Estimates for ideal, clean interfaces

formula & theory & remark & work of interfacial separation [J/m^2] \\
\hline
Fd-3m NdPt2(110) deposited on Pnma CaSnO3(001) & estimated r2SCAN+rVV10 & this method failed a lab check: work of separation & 2.44 \\